Estimates, from a fitted model

Columns: ML-estimated band gap E_g [eV]; ML-estimated melting point [kelvin]; ML-estimated formation enthalpy [eV per atom]
As2Se5 = 1.8, 512, -0.08
Nb2Ni4H5C4N9 = 2.2, 1077, -0.18
Au3Ba5O9F = 2.4, 1556, -2.04
NaNd7Se11 = 2.0, 1780, -2.11
rhenium iodide ReI2 = 1.8, 929, -0.09
GaCu0.4Cs0.6Se2 = 1.8, 1098, -0.94
europium strontium lutetium selenide Eu0.2Sr0.8Lu2Se4 = 2.1, 1826, -2.13
Cu1.93Zn0.98Si0.93Ge0.1Se4 = 2.1, 1242, -0.51
cadmium aluminum oxide Cd0.98Al0.02O = 2.6, 1591, -1.37
cesium beryllium arsenide CsBe4As3 = 1.4, 1673, -0.38
NiZr2P2O10 = 4.6, 1853, -2.92
gadolinium osmium oxide Gd2Os2O7 = 0.54, 2006, -2.40
SbMnO3 = 2.5, 1478, -1.79
Nd4O3P2 (Pnnm, no. 58) = 1.2, 2070, -2.87
K2ErAg3Te4 = 1.4, 1159, -0.87
cadmium zinc selenide Cd0.9Zn0.1Se = 1.8, 1433, -0.73
Cu2Cd0.8Zn0.2SnS4 = 1.4, 1207, -0.54
FeSi3BiS3O15 = 3.2, 1011, -1.99
mercury magnesium telluride Hg0.84Mg0.16Te = 0.24, 920, -0.29
BaCu2SnTe0.3Se3.7 = 1.5, 1108, -0.83
lanthanum cerium yttrium telluride La0.95Ce0.05YTe3 = 0.73, 1750, -1.69
Te0.6Se0.4Cl4 (C2/c, no. 15) = 2.8, 436, -0.57
Si0.9Ge0.1O2 = 7.7, 1374, -3.02
Al3SiAg3S8 = 3.2, 1232, -0.91
VSeO5 = 2.3, 724, -1.54
cesium gadolinium silver bromide Cs2GdAgBr6 = 3.7, 943, -1.86
Cd12Ge17Bi7.75Al0.25O58 (P-4) = 3.3, 1315, -1.64
SnRb4Se12Br4 = 1.8, 664, -0.73
Na6Tl5Si2Ag3S11 = 2.3, 861, -0.78
WS1.1Se0.9 = 1.8, 1613, -0.78
PrCo3Cl9 = 3.7, 799, -1.49
CaZrS2.2O0.8 = 2.5, 1687, -2.48